crystal & functional & vertical distance across the interface [Å] \\
\hline
film of Pt(111) on Pd$_{2}$Si(0001) (Fe2P type) & ML-r2SCAN+rVV10 & 1.9 \\
film of Sc(0001) on Ti-terminated Ti$_{3}$SiC$_{2}$(0001) (312 MAX type) & ML-r2SCAN+rVV10 & 2.7 \\
film of Cr(110) on Si$_{3}$N$_{4}$(10−10) (β-silicon nitride structure) & ML-r2SCAN+rVV10 & 1.8 \\
film of Ce(001) on Li$_{2}$O(111) (antifluorite type) & ML-r2SCAN+rVV10 & 2.7 \\
film of TiN(001) on LaGaO$_{3}$(010) (orthorhombic perovskite type) & ML-r2SCAN+rVV10 & 1.9 \\
Ir(111) on VB(101) (CrB structure) & ML-r2SCAN+rVV10 & 1.6 \\
film of Ag(001) on ZrSi(210) (FeB type) & ML-r2SCAN+rVV10 & 1.9 \\
Os(0001) on Ti-ended Ti2AlC(0001) (211 MAX structure) & ML-r2SCAN+rVV10 & 2.3 \\
film of TiAl(101) on Sc-terminated ScB$_{2}$(0001) (aluminium diboride type) & ML-r2SCAN+rVV10 & 2.6 \\
film of Cu(001) on W$_{5}$Si$_{3}$(101) (W5Si3 type) & ML-r2SCAN+rVV10 & 1.7 \\
film of AgMg(110) on LaInO$_{3}$(100) (orthorhombic perovskite type) & ML-r2SCAN+rVV10 & 1.7 \\
Pb(111) on Si-ended La2SiO5(010) (X1 oxyorthosilicate structure) & ML-r2SCAN+rVV10 & 2.5 \\